Approximate values: calculated results with some random noise added.

The approximate DFT (r2SCAN) number for the segregation energy at the most favorable site of Pt in Al at 500 K is about -0.76 eV.
The table lists the approximate DFT (r2SCAN) pairing energy for (C_{Al}-v_{O})^{2-} formed from C_{Al}^{2-} + v_{O}^{0} (> 0 is attractive) for C on Al's site next to a vacancy of O in α-Al2O3 (R-3c) (remark: C_Al–v_O(-2) can rearrange into a lower defect; C_Al–v_O can rearrange into a lower defect; the host may rearrange around C_Al(-2)) as about 2.19 eV.
Turning to v_{Ti}-mediated Mn_{Ti} diffusion in orthorhombic TiSi2 (Fddd, C54), the approximate DFT (r2SCAN) migration barrier along [0 1 1] amounts to about 3.9 eV.
The approximate DFT (r2SCAN) value of the Em in the (0 1 0) plane for H migration by the interstitial mechanism in HfZrO4 (Pc, ordered ferroelectric, charge +1) is 0.71 eV.
With the approximate hybrid DFT (HSE06) functional, the E_CBM - E(2+/1+) for a N-on-O substitution adjacent to a Cl-on-O substitution (N_{O}–Cl_{O}) in monoclinic Ga2O3 works out to 3.19 eV.
Within the approximate DFT (r2SCAN) approximation, the E(3−/4−) - E_VBM for a C-on-Si substitution adjacent to a B-on-Si substitution (C_{Si}–B_{Si}) in beta-Si3N4 (remark: some electrons of B_Si–C_Si(-4) may be the host's own; B_Si–C_Si(-4) may not be converged) takes the value 4.2 eV.
System: substitutional P on Si site 1 of plane 1, with 4 Si nearest neighbors, in sample 1 of an amorphous Pt0.50Si0.50 contact to Si; functional: approximate HSE06 + spin-orbit coupling; energy change on segregation from the bulk: -1.06 eV.
For reference, the approximate hybrid DFT (HSE06) E(1+/0) - E_VBM for an Y-on-Zr substitution adjacent to a Sr-on-Hf substitution (Y_{Zr}–Sr_{Hf}) in monoclinic ordered Hf0.5Zr0.5O2 (Pc, an ordered alloy) (remark: the host may rearrange around Sr_Hf–Y_Zr(+1); the host may rearrange around Sr_Hf–Y_Zr(0)) is about 0.7 eV.
